Machine-learning estimates, not calculations

compound, space group, case, functional, remark, result
monoclinic ZrO2, P21/c, Sc on Zr's site next to a vacancy of Zr, ML-predicted DFT-HSE06, shallow levels aren't counted, transition level above valence band (-1/-2) 2.14 eV
3C-silicon carbide, -, Na-H pair (Na_i–H_i), ML-DFT-HSE06, -, binding energy (positive if they attract) (H_i(-1) + Na_i(+1) → H_i–Na_i(0)) 0.89 eV
rhombohedral LAO, #167, Ta-P pair (Ta_La–P_La), estimated DFT-HSE06, shallow levels aren't counted, transition level above valence band (+2/0) 3.9 eV
alpha-Al2O3, R-3c, C on Al's site next to Fe on Al's site, ML-estimated DFT-HSE06, -, binding energy (positive if they attract) (C_Al(+1) + Fe_Al(0) → C_Al–Fe_Al(+1)) 0.54 eV
m-hafnia, -, vanadium in an interstitial position neighboring a Ta-on-Hf substitution, ML-estimated DFT-HSE06, -, binding energy (positive if they attract) (between neutral defects) 0.65 eV
HfZrO4, Pc, "Ta on Hf's site next to Zn on Hf's site, an ordered alloy", estimated DFT-HSE06, shallow levels aren't counted, transition level above valence band (-3/-5) 5.38 eV
wurtzite aluminum nitride, #186, W-Fe pair (W_Al–Fe_Al), surrogate DFT-HSE06, shallow levels aren't counted, transition level above valence band (0/-1) 4.34 eV
tetragonal germania, -, Co-Sn pair (Co_i–Sn_Ge), ML-DFT-HSE06, -, binding energy (positive if they attract) (Fermi level at the conduction band's bottom) 0.04 eV